Estimated by a model fitted to DFT

ZrSiO₄ (zirconium(IV) silicate) [I4₁/amd], Ta-Al pair (Ta_Si–Al_Si)
functional: ML-HSE06
remark: shallow levels aren't counted
(0/-) defect level above the top of the valence band: 5.64 eV

HfZrO4 [Pc], Ag on Hf's site next to N on O's site, an ordered alloy
functional: ML-HSE06
remark: shallow levels aren't counted
(-/2-) defect level above the top of the valence band: 2.52 eV